Wherever a method is named below, the value is a machine-learned estimate of what it would give, not a calculation or measurement. Some random noise has been added.

Method: ML-predicted r2SCAN; property: film-substrate work of separation (including relaxation, with the impurity remaining on the surface where it is more stable); structure: Cu(111) on Ti-ended Ti5Si3(10-11) (Mn5Si3 structure) with B at 1/4 monolayer coverage between them (remark: not checked against measurements); value: 3.1 J/m2.
Note that the ML-predicted r2SCAN interfacial segregation energy (energy at the preferred interface site, taking the semiconductor interior as zero) for the Mo interstitial at the interface of Si(001) with an overlayer of HfSn (remark: an idealized interface) is about -2.81 eV.
With the ML-predicted r2SCAN+rVV10 functional, the interfacial work of separation (both surfaces relaxed, impurity retained by the one that binds it more strongly) for Re(0001) on ZrO2(-111) (baddeleyite structure) with H at a coverage of 0.58 ML between them (remark: this method failed a lab check: a work of adhesion's change between two substrates) works out to 0.7 J/m².
For reference, the ML-predicted r2SCAN relaxed work of separation for Cr(110) bonded to rock salt-type TaC(110) with an amount of Cl equivalent to 0.14 ML in between (remark: not checked against measurements) is about 3.3 J/m2.
Modelling a single vanadium interstitial and one Au atom in an interstitial position side by side in germanium with ML-predicted HSE06, one finds that the binding energy (energy released when two neutral defects form a neutral pair) is 1.4 eV.
For the interface between Cu3Au(111) and rutile-type IrO2(110) containing an amount of F equivalent to 0.50 ML (remark: this method has passed no lab check, and failed one on pairs that react), ML-predicted r2SCAN+rVV10 gives the relaxed separation energy per unit area as about 1.76 J/m2.
The work of separation (relaxed separated slabs minus the joined interface, per unit area, with the impurity on its preferred side) that ML-predicted r2SCAN assigns to the Ir(001)/RuB2(110) (ruthenium diboride structure) boundary decorated with O impurities at 4.6e14 cm⁻² (remark: not checked against measurements) is 1.7 J/m2.
Note on the Cu_i defect next to the H interstitial in Si (Fd-3m) (remark: all defects neutral): binding energy with ML-predicted HSE06 is 0.81 eV.
The ML-predicted HSE06 prediction for the vacancy-dopant cluster binding energy (amount by which the neutral cluster lies below all its isolated neutral parts) of the dopant-decorated vacancy Ga2In2V in Ge (Fd-3m) is about 3.1 eV.
We consider Cu(111) on Fe2P-type Pd2Si(0001) with C at a coverage of 0.57 ML between them (remark: this method has passed no lab check, and failed one on pairs that react), for which the ML-predicted r2SCAN+rVV10 relaxed separation energy per unit area is about 1.5 J/m2.
